Estimates, from a fitted model

Columns: ML-estimated enthalpy of formation from the elements [eV/atom]; ML-estimated atomic volume [Å³]; ML-estimated Debye θ [K]
TaH2 | -0.16 7.8 394
KCsSnF6 | -2.97 18.0 209
Ca1 Ho2 O4 | -3.73 13.8 408
Cs2 Er1 F6 K1 | -3.59 21 229
Br1 O1 Y1 | -3.31 20 261
Al0.88Ga0.12N | -1.54 10.6 881
Co3Pb | 0.16 13.5 249
Sb3 Te5 | -0.12 32 159
Te0.95Se0.05 | -0.02 33 152
Ag1 F4 Sb1 | -1.97 15.3 189
ZnHBrSe | -0.67 23 168
Mn1 Pr1 S3 | -1.68 21 306
Fe12 O20 Zr1 | -1.88 10.4 569
Sr2Ca3Se4S | -2.35 27 302
As1 K1 O1 Sn1 | -1.05 25 229
Ag2 Fe1 Se4 Sn1 | -0.31 26 179